Calculated results with some random noise added

The aluminum–lithium complex (Al_Ga–Li_Ga) in wurtzite gallium nitride was studied in approximate HSE06 hybrid DFT, where its binding energy (Al_Ga^0 + Li_Ga^+ -> (Al_Ga–Li_Ga)^+, positive if bound) equals 0.53 eV.
Within approximate HSE06 hybrid DFT, the silicon–strontium complex (Si_Hf–Sr_Hf) in HfO2 (hafnia) (Pca21, No. 29) (remark: the host may rearrange around Si_Hf–Sr_Hf(0); the host may rearrange around Sr_Hf(+2)) is found to have a binding energy (Fermi level at the host's own trapped hole's level, positive if bound) of 0.38 eV.
The nitrogen–vacancy complex (N_Se–V_Se) in 2H-tungsten diselenide was studied in approximate HSE06 hybrid DFT, where its binding energy (E_F = E_v + E_g/2, positive if bound) equals 0.35 eV.
The lithium–tin complex (Li_Zn–Sn_In) in InGaZnO4 (IGZO) (P2/m, No. 10) (compositionally ordered alloy) was studied in approximate HSE06 hybrid DFT, where its binding energy (neutral defects, positive if bound) equals 2.86 eV.
Within approximate HSE06 hybrid DFT, the germanium–sulfur complex (Ge_Si–S_Si) in c-silicon is found to have a binding energy (p-type limit, E_F = E_v, positive if bound) of 0.06 eV.
Within approximate HSE06 hybrid DFT, the sulfur–titanium complex (S_O–Ti_Ga) in β-gallium(III) oxide (C2/m, No. 12) is found to have a binding energy (neutral defects, positive if bound) of -0.13 eV.
Al on Si's site next to interstitial H in 3C-SiC (F-43m) was studied in approximate HSE06 hybrid DFT, where its binding energy (Al_Si^- + H_i^+ -> (Al_Si–H_i)^0, positive if bound) equals 1.28 eV.
The germanium–hafnium complex (Ge_Al–Hf_Al) in corundum (aluminum oxide) was studied in approximate HSE06 hybrid DFT, where its binding energy (Ge_Al^- + Hf_Al^0 -> (Ge_Al–Hf_Al)^-, positive if bound) equals 1.85 eV.
The zirconium–zirconium complex (Zr_Y–Zr_Y) in cubic yttria was studied in approximate HSE06 hybrid DFT, where its binding energy (Zr_Y^- + Zr_Y^- -> (Zr_Y–Zr_Y)^2-, positive if bound) equals -0.29 eV.
Sc on Zr's site next to interstitial H in monoclinic ZrO2 (P21/c) was studied in approximate HSE06 hybrid DFT, where its binding energy (Sc_Zr^- + H_i^+ -> (Sc_Zr–H_i)^0, positive if bound) equals 0.76 eV.
Within approximate HSE06 hybrid DFT, the boron–oxygen complex (B_Si–O_N) in sinoite (disilicon dinitride oxide) is found to have a binding energy (B_Si^0 + O_N^+ -> (B_Si–O_N)^+, positive if bound) of 1.21 eV.
N on Te's site next to a vacancy of Te in ZnTe (F-43m) was studied in approximate HSE06 hybrid DFT (remark: N_Te–v_Te can rearrange into a lower defect; v_Te can rearrange into a lower defect), where its binding energy (p-type limit, E_F = E_v, positive if bound) equals 0.76 eV.
The chlorine–copper complex (Cl_O–Cu_Zn) in wurtzite zinc oxide (P63mc, No. 186) was studied in approximate HSE06 hybrid DFT, where its binding energy (Cl_O^+ + Cu_Zn^0 -> (Cl_O–Cu_Zn)^+, positive if bound) equals 0.56 eV.
Within approximate HSE06 hybrid DFT, the aluminum–niobium complex (Al_Ti–Nb_Ti) in anatase titanium dioxide (I41/amd, No. 141) is found to have a binding energy (Al_Ti^0 + Nb_Ti^+ -> (Al_Ti–Nb_Ti)^+, positive if bound) of -0.08 eV.
Within approximate HSE06 hybrid DFT, the hydrogen–hydrogen complex (H_i–H_i) in cuprite copper(I) oxide is found to have a binding energy (neutral defects, positive if bound) of 1.37 eV.
A germanium–silicon divacancy (V_Ge–V_Si) in zinc-blende Si0.5Ge0.5 (F-43m, No. 216) (compositionally ordered alloy) was studied in approximate HSE06 hybrid DFT (remark: v_Ge–v_Si can rearrange into a lower defect; v_Ge(-2) can rearrange into a lower defect), where its binding energy (V_Ge^2- + V_Si^- -> (V_Ge–V_Si)^3-, positive if bound) equals 1.88 eV.